Predictions of a model fitted to DFT (not first-principles results).

zinc/diamond(001) contact | ML-r2SCAN with HSE06 band edges (remark: this method failed a lab check) | n-type Schottky barrier: 4.66 eV
Ta2AlC/diamond(111) contact | ML-r2SCAN with HSE06 band edges (remark: this method failed a lab check) | n-type Schottky barrier: 4.45 eV
skutterudite RhP3 | ML-r2SCAN meta-GGA | electrical resistivity at 300 K: 55 micro-ohm cm
Ca2LaYS4 in P2/m, (001) surface | ML-r2SCAN meta-GGA | surface energy: 0.97 J/m²
H6Si4O5 in Ibam, H vacancy hopping, ion charge: 2, path: the easiest | ML-r2SCAN on a learned potential's paths | E_mig: 0.64 eV
In–Zr–Se glass (60 at.% In, 23 at.% Zr and 17 at.% Se) | ML-r2SCAN+rVV10 (remark: a learned potential made the glass) | mass density: 6.63 g cm⁻³
TaAcRa2O6 in R-3 | ML-r2SCAN meta-GGA | hole effective mass m_p*: 2.59 m₀
cadmium(0001)/PtCoO2(01−12) | ML-r2SCAN+rVV10 (remark: this method failed a lab check) | separation work: 1.49 J/m²
BaV2O6H in Pm | ML-r2SCAN+U (remark: without LO-TO splitting) | highest-frequency Γ mode without LO–TO splitting: 3445 1/cm
amorphous B0.7Hf0.3O1N0.43 on SiGe3 | ML-r2SCAN with hybrid band edges (remark: a learned potential made the glass; this method failed a lab check) | ΔE_c (barrier for electrons): 2.88 eV
Ge–As–Se glass (44 at.% Ge, 6 at.% As and 50 at.% Se) | an ML model of a learned potential | mass density: 4.59 g cm⁻³
P6_3/mmc zirconium(0001) on a P-3m1 CaMg2Sb2(0001) substrate, fit 2 | ML-r2SCAN+rVV10 (remark: this method failed a lab check) | ideal work of separation (W_sep): 1.71 J/m²
Lu2SrO3S in Imm2 | ML-r2SCANh (remark: without LO-TO splitting) | highest-frequency Γ mode without LO–TO splitting: 600 1/cm
W-Hf-O-N glass (cation ratio W:Hf = 56:44, N/(N+O) = 0.25) | ML-r2SCAN meta-GGA (remark: a learned potential made the glass) | static relative permittivity: 17.0
CuPd(110)/Sr-terminated strontium molybdate(IV) (001) | ML-r2SCAN+rVV10 (remark: this method failed a lab check) | separation work: 1.52 J/m²
ZrAg2F8 in P-3m1 | ML-r2SCAN meta-GGA | shear modulus G: 17.1 GPa